Surrogate-model predictions

We ran ML-predicted HSE06 on W on the Hf site next to interstitial K in monoclinic HfO2 (remark: shallow levels aren't counted) and found that its +2/+1 level relative to the VBM is 3.27 eV.